Within ML-r2SCAN+U and PBEsol+U, TiVP₃O₁₂ (R3̄) is found to have a high-frequency dielectric constant ε∞ of 5.23.
Within ML-r2SCAN, La₂Ca₅O₈ (Immm) is found to have a high-frequency dielectric constant ε∞ of 3.72.
Mo₃Na₂S₄ (P1̄) was studied in ML-r2SCAN and r2SCAN+rVV10, where its high-frequency dielectric constant ε∞ equals 8.9.
Within ML-r2SCAN, Sn₃Sb₂TeI₄ (R3m) is found to have a r2SCAN electronic dielectric constant of 12.3.
In₇Na₇Te₁₀S₁₀ (P4/nbm) was studied in ML-r2SCAN and r2SCAN+rVV10, where its high-frequency dielectric constant ε∞ equals 7.51.
Ba2CoF6 (Cmce) was studied in ML-HSE06, where its high-frequency dielectric constant ε∞ equals 2.40.
Within ML-HSE06, PtNiSrO₄ (P2₁) is found to have a high-frequency dielectric constant ε∞ of 4.60.
Mg5TeO3S (R-3m) was studied in ML-r2SCAN, where its r2SCAN electronic dielectric constant equals 4.75.